Estimates for ideal, clean interfaces

When cubic CoSi(100)/hexagonal LaSeF(10-12) is calculated with surrogate r2SCAN+rVV10 (remark: this method failed a lab check: work of separation), the work of interfacial separation is 1.1 J m-2.